Surrogate-model predictions for known or invented materials:

ML-r2SCAN with HSE06's shift run on melt-quenched amorphous Hf-Y-O-N (cation ratio Hf:Y = 77:23, N/(N+O) = 0.3) (remark: a learned potential made the glass; this method failed a lab check) finished: predicted band gap energy by the Tauc method = 3.64 eV
ML-r2SCAN with HSE06's shift run on amorphous Nb52Ta36La12 oxide (remark: a learned potential made the glass; this method failed a lab check) finished: predicted band gap energy by the Tauc method = 4.33 eV
ML-r2SCAN with HSE06's shift run on melt-quenched amorphous Hf0.37Al0.34Zr0.17La0.12Ox (remark: a learned potential made the glass; this method failed a lab check) finished: predicted band gap energy by the Tauc method = 5.53 eV
ML-r2SCAN with HSE06's shift run on amorphous Si51Mg30Sr11Al8 oxynitride with 58% N (remark: a learned potential made the glass; this method failed a lab check) finished: predicted band gap energy by the Tauc method = 4.50 eV
ML-r2SCAN with HSE06's shift run on amorphous Si56Zr24Al20 oxynitride with 22% N (remark: a learned potential made the glass; this method failed a lab check) finished: predicted band gap energy by the Tauc method = 4.30 eV
ML-r2SCAN with HSE06's shift run on melt-quenched amorphous SiLaOx (Si:La = 97:3) (remark: a learned potential made the glass; this method failed a lab check) finished: predicted band gap energy by the Tauc method = 7.25 eV
ML-r2SCAN with HSE06's shift run on amorphous Sb13In16Si71 (remark: a learned potential made the glass; this method failed a lab check) finished: predicted band gap energy by the Tauc method = 0.79 eV
ML-r2SCAN with HSE06's shift run on amorphous Sb32Ge20S48 (remark: a learned potential made the glass; this method failed a lab check) finished: predicted band gap energy by the Tauc method = 0.93 eV
ML-r2SCAN with HSE06's shift run on melt-quenched amorphous La-Hf-Zr-O-N (cation ratio La:Hf:Zr = 44:31:25, N/(N+O) = 0.11) (remark: a learned potential made the glass; this method failed a lab check) finished: predicted band gap energy by the Tauc method = 4.01 eV
ML-r2SCAN with HSE06's shift run on melt-quenched amorphous Si-Zr-O-N (cation ratio Si:Zr = 91:9, N/(N+O) = 0.42) (remark: a learned potential made the glass; this method failed a lab check) finished: predicted band gap energy by the Tauc method = 4.01 eV
ML-r2SCAN with HSE06's shift run on melt-quenched amorphous Al0.54Si0.3B0.09Ge0.07Ox (remark: a learned potential made the glass; this method failed a lab check) finished: predicted band gap energy by the Tauc method = 5.53 eV
ML-r2SCAN with HSE06's shift run on melt-quenched amorphous Al0.61Ta0.33Ti0.06Ox (remark: a learned potential made the glass; this method failed a lab check) finished: predicted band gap energy by the Tauc method = 4.61 eV
ML-r2SCAN with HSE06's shift run on melt-quenched amorphous niobium-selenium (40 at.% Nb and 60 at.% Se) (remark: a learned potential made the glass; this method failed a lab check) finished: predicted band gap energy by the Tauc method = 1.93 eV
ML-r2SCAN with HSE06's shift run on amorphous Ge21Te69Se10 (remark: a learned potential made the glass; this method failed a lab check) finished: predicted band gap energy by the Tauc method = 0.67 eV
ML-r2SCAN with HSE06's shift run on melt-quenched amorphous SiWOx (Si:W = 92:8) (remark: a learned potential made the glass; this method failed a lab check) finished: predicted band gap energy by the Tauc method = 5.44 eV
ML-r2SCAN with HSE06's shift run on melt-quenched amorphous Si-B-Al-O-N (cation ratio Si:B:Al = 42:37:21, N/(N+O) = 0.32) (remark: a learned potential made the glass; this method failed a lab check) finished: predicted band gap energy by the Tauc method = 5.49 eV